Rough figures, taken from calculations and perturbed at random

corundum (aluminum(III) oxide), Hf–La complex (HfAl–LaAl) by approximate HSE06 → association energy for Hf_{Al}⁺ + La_{Al}⁺ ⇌ (Hf_{Al}-La_{Al})²⁺ (positive if bound) 0.62 eV
4H-carborundum, C–O complex (C_{Si}–Oᵢ) by approximate HSE06 (remark: C_Si–O_i can rearrange into a lower defect; at or just beyond a band edge in HSE06) → (0/2−) charge transition level above the VBM 3.38 eV
ordered Hf₀.₅Zr₀.₅O₂ (Pc), Sr–Ta complex (SrHf–TaHf), chemically ordered alloy by approximate HSE06 → (−/2−) charge transition level above the VBM 4.79 eV
baddeleyite-type hafnium(IV) oxide, Ti–vacancy complex (TiHf–VO) by approximate HSE06 → association energy for Fermi level at the host's own trapped hole's level (positive if bound) 0.35 eV
m-zirconium(IV) oxide, Mg–N complex (MgZr–NO) by approximate HSE06 → association energy for Mg_{Zr}²⁻ + N_{O}⁻ ⇌ (Mg_{Zr}-N_{O})³⁻ (positive if bound) -0.31 eV
zircon (ZrSiO₄), Al–La complex (AlSi–LaZr) by approximate HSE06 → association energy for Fermi level at the host's own trapped electron's level (positive if bound) -0.44 eV
zinc-blende SiGe (F-43m), B on Ge's site next to Ga on Si's site, an ordered alloy by approximate HSE06 → association energy for Fermi level in the middle of the gap (positive if bound) -0.76 eV
rutile SnO2 (P42/mnm), In on Sn's site next to interstitial H by approximate HSE06 → association energy for neutral defects (positive if bound) 2.94 eV
α-quartz SiO2 (P3221), C on Si's site next to Ga on Si's site by approximate HSE06 → association energy for neutral defects (positive if bound) 1.45 eV
beta-Si3N4 (P63/m), Ge on Si's site next to interstitial H by approximate HSE06 (remark: some electrons of Ge_Si–H_i(-3) may be the host's own) → association energy for Ge_{Si}²⁻ + Hᵢ⁻ ⇌ (Ge_{Si}-Hᵢ)³⁻ (positive if bound) -0.66 eV
diamond cubic elemental silicon (Fd-3m), C–Fe complex (C_{Si}–Feᵢ) by approximate HSE06 → association energy for Fermi level at the valence band maximum (positive if bound) -0.52 eV
beta-Ga2O3 (C2/m), F on O's site next to F on O's site by approximate HSE06 → association energy for neutral defects (positive if bound) -0.24 eV